Estimated by a model fitted to DFT

anti-ThCr2Si2-type Gd₂BiO₂(101) grown on cubic ScPd₃(100) was studied in estimated r²SCAN+rVV10, where its work per unit area to separate the interface into two free surfaces equals 1.92 J m-2.

cubic ZrRh₃(100) grown on cubic TiW(100) [bcc (100)] was studied in estimated r²SCAN+rVV10, where its work per unit area to separate the interface into two free surfaces equals 5.69 J m-2.

pyrite-type RuTe₂(110) grown on tetragonal MgF₂(110) was studied in estimated r²SCAN+rVV10, where its work per unit area to separate the interface into two free surfaces equals 0.38 J m-2.

Within estimated r²SCAN+rVV10, orthorhombic SrSn(001) grown on trigonal BeF₂(10-11) (remark: this method failed a lab check: work of separation) is found to have a work per unit area to separate the interface into two free surfaces of 0.69 J m-2.

I-4 Ti3Ge(110) on I4/mcm CuAl2(211) was studied in estimated r²SCAN+rVV10, where its work per unit area to separate the interface into two free surfaces equals 2.93 J m-2.

Tl(0001) on ScPO4(100) (zircon structure) was studied in estimated r²SCAN+rVV10 (remark: this method failed a lab check: a work of adhesion's change between two substrates), where its reversible work per unit area to separate the interface into two free surfaces equals 0.45 J m-2.

tetragonal WSi₂(110) grown on antifluorite Rh₂P(110) was studied in estimated r²SCAN+rVV10, where its work per unit area to separate the interface into two free surfaces equals 3.91 J m-2.

P63/mmc Cr2AlC(0001) on I-42d AgGaTe2(101) was studied in estimated r²SCAN+rVV10 (remark: this method failed a lab check: work of separation), where its work per unit area to separate the interface into two free surfaces equals 2.59 J m-2.

Within estimated r²SCAN+rVV10, monoclinic HfSe₃(10-1) grown on tetragonal HfO₂(100) is found to have a work per unit area to separate the interface into two free surfaces of 0.87 J m-2.

Within estimated r²SCAN+rVV10, trigonal AgScSe₂(10-12) grown on rhombohedral SmSI(0001) is found to have a work per unit area to separate the interface into two free surfaces of 0.28 J m-2.

Within estimated r²SCAN+rVV10, orthorhombic Pd₃S(111) grown on body-centered tetragonal In(101) is found to have a work per unit area to separate the interface into two free surfaces of 2.78 J m-2.

hexagonal Ru(10-10) grown on β-K₂SO₄(001) was studied in estimated r²SCAN+rVV10 (remark: this method failed a lab check: work of separation), where its work per unit area to separate the interface into two free surfaces equals 0.55 J m-2.

monoclinic HfS₃(001) grown on cubic Ag₃PO₄(110) was studied in estimated r²SCAN+rVV10, where its work per unit area to separate the interface into two free surfaces equals 0.55 J m-2.

L12 VIr₃(111) grown on cubic Fe(111) was studied in estimated r²SCAN+rVV10, where its work per unit area to separate the interface into two free surfaces equals 4.35 J m-2.

trigonal PtSe₂(0001) grown on tetragonal CuGaS₂(101) was studied in estimated r²SCAN+rVV10 (remark: this method failed a lab check: work of separation), where its work per unit area to separate the interface into two free surfaces equals 0.35 J m-2.

Within estimated r²SCAN+rVV10, fcc Pt(110) grown on CaFe2O4-type SrIn₂O₄(001) (remark: this method failed a lab check: work of separation) is found to have a work per unit area to separate the interface into two free surfaces of 1.96 J m-2.

tetragonal FePt(001) grown on cubic RuGe(110) was studied in estimated r²SCAN+rVV10 (remark: this method failed a lab check: work of separation), where its work per unit area to separate the interface into two free surfaces equals 3.86 J m-2.

cubic CsH(100) grown on tetragonal BaMoO₄(001) was studied in estimated r²SCAN+rVV10, where its work per unit area to separate the interface into two free surfaces equals 0.34 J m-2.

Within estimated r²SCAN+rVV10, fcc Pt(111) grown on rhombohedral Zr₃O(10-11) is found to have a work per unit area to separate the interface into two free surfaces of 5.42 J m-2.

P-4m2 InGaAs2(100) [zincblende (110)] on P-62m SrP(10-10) was studied in estimated r²SCAN+rVV10, where its work per unit area to separate the interface into two free surfaces equals 1.07 J m-2.

Cmce CoGe2(110) on P63/mmc Sr(10-11) was studied in estimated r²SCAN+rVV10, where its work per unit area to separate the interface into two free surfaces equals 2.2 J m-2.

Within estimated r²SCAN+rVV10, perovskite CaSnO₃(001) grown on hexagonal MoS₂(0001) is found to have a work per unit area to separate the interface into two free surfaces of 0.4 J m-2.

Within estimated r²SCAN+rVV10, I41/amd MoB(001) on P41212 SiO2(001) (remark: this method failed a lab check: work of separation) is found to have a work per unit area to separate the interface into two free surfaces of 1.86 J m-2.

C49 ZrSi₂(021) grown on hexagonal Hf(10-11) was studied in estimated r²SCAN+rVV10, where its work per unit area to separate the interface into two free surfaces equals 3.65 J m-2.

Within estimated r²SCAN+rVV10, cubic Rb₂Te(111) grown on cubic MgRh₂O₄(111) is found to have a work per unit area to separate the interface into two free surfaces of 1.31 J m-2.

cubic Mo₃Ge(100) grown on fcc Pb(100) was studied in estimated r²SCAN+rVV10, where its work per unit area to separate the interface into two free surfaces equals 2.34 J m-2.

D022 NbGa₃(001) grown on tetragonal MgSiAs₂(101) was studied in estimated r²SCAN+rVV10 (remark: this method failed a lab check: work of separation), where its work per unit area to separate the interface into two free surfaces equals 1.71 J m-2.

Within estimated r²SCAN+rVV10, cubic LaSe(100) grown on 6H SiC(10-10) (remark: this method failed a lab check: work of separation) is found to have a work per unit area to separate the interface into two free surfaces of 2.52 J m-2.

Within estimated r²SCAN+rVV10, cubic ZrB₁₂(100) grown on rhombohedral Sb(0001) is found to have a work per unit area to separate the interface into two free surfaces of 1.1 J m-2.

Within estimated r²SCAN+rVV10, fluorite-type PrH₂(111) grown on CrB-type TaB(001) is found to have a work per unit area to separate the interface into two free surfaces of 2.38 J m-2.

Within estimated r²SCAN+rVV10, P6222 NbSi2(10-10) on Fm-3m Pt(110) is found to have a work per unit area to separate the interface into two free surfaces of 5.61 J m-2.

cubic MgSe₂(110) grown on cubic CdF₂(110) was studied in estimated r²SCAN+rVV10, where its work per unit area to separate the interface into two free surfaces equals 1.32 J m-2.